ML-r²SCAN gives FeNi₉Ir₂ intermetallic in P4/mmm, No. 123 a Drude plasma frequency of 4.76 eV. ML-r²SCAN predicts that Au₅In intermetallic in Cmmm, No. 65 has a Drude plasma frequency of 7.93 eV. ML-r²SCAN gives Ti2CuSi2 in C2/m a Drude plasma frequency of 2.85 eV. ML-r²SCAN gives SmCo2RuB2 in Pnna a Drude plasma frequency of 2.72 eV. ML-r²SCAN gives HfZrMo₂ intermetallic in I4/mmm, No. 139 a Drude plasma frequency of 6.01 eV. ML-r²SCAN predicts that Y₂Ni₄Zn₃Si₃ (yttrium nickel zinc silicide) in C2/c, No. 15 has a Drude plasma frequency of 3.40 eV. ML-r2SCAN+rVV10 gives Pr₃RuBr₃ (praseodymium ruthenium bromide) in Pnma, No. 62 a Drude plasma frequency of 0.96 eV. ML-r²SCAN gives SnPt₁₂PbO₁₆ (tin platinum lead oxide) in Pm-3, No. 200 a r2SCAN plasma frequency of 2.24 eV. ML-r²SCAN gives LaAg₄Hg intermetallic in F-43m, No. 216 a Drude plasma frequency of 3.78 eV. ML-r²SCAN predicts that Ba₁₂CaZn₇Ag₇ intermetallic in Im-3, No. 204 has a Drude plasma frequency of 1.92 eV. ML-r²SCAN predicts that Mg₂HfSe₃ (magnesium hafnium selenide) in P-3m1, No. 164 has a Drude plasma frequency of 2.93 eV. ML-r²SCAN predicts that Ta4MnFe in P4/nmm has a Drude plasma frequency of 4.32 eV. ML-r2SCAN+rVV10 predicts that Pr₃P (praseodymium phosphide) in Pnma, No. 62 has a Drude plasma frequency of 1.55 eV. ML-r2SCAN, from the Fermi surface predicts that Zr₄Co₄Si₇ (zirconium cobalt silicide) in I4/mmm, No. 139 has an average plasma frequency ωp of 2.13 eV. ML-r²SCAN predicts that TaNb₄CoGe₃ (tantalum niobium cobalt germanide) in P1, No. 1 has a Drude plasma frequency of 1.78 eV. ML-r²SCAN predicts that Ti₃Ga₂Ni₆Au₂S in C2/m, No. 12 has a Drude plasma frequency of 2.63 eV. ML-r²SCAN gives CaBiPuO₂ (calcium bismuth plutonium oxide) in I4mm, No. 107 a Drude plasma frequency of 3.90 eV. ML-r²SCAN predicts that ZrSnGe (zirconium tin germanide) in P2₁/m, No. 11 has a Drude plasma frequency of 3.29 eV. ML-r²SCAN gives NbPd₆Pt₂ intermetallic in C2/m, No. 12 a Drude plasma frequency of 3.66 eV. ML-r²SCAN gives La₃Au intermetallic in Imm2, No. 44 a Drude plasma frequency of 2.80 eV. ML-r²SCAN gives LaHfInOs₂ intermetallic in P31m, No. 157 a Drude plasma frequency of 3.15 eV. ML-r²SCAN predicts that Sm₁₂Tl₃Cr₄Mo₃Ir₃ in Cm, No. 8 has a Drude plasma frequency of 1.44 eV. ML-r²SCAN predicts that LiMo₆Se₈ (lithium molybdenum selenide) in R-3, No. 148 has a Drude plasma frequency of 1.38 eV. ML-r²SCAN predicts that MgAg₈Ga₄ intermetallic in C2/m, No. 12 has a Drude plasma frequency of 6.22 eV.